A fitted model's guesses for real and hypothetical materials (not calculations):

- ML WSi₂N₄/Ti₃C₂Cl₂ interface: ML-r2SCAN+rVV10 work per unit area to rigidly separate the interface 0.30 J m⁻²